zircon-structured HfSiO4(101)/Pb(001) interface
functional: ML-r²SCAN+rVV10 with HSE06 band edges
electron Schottky barrier: 3.62 eV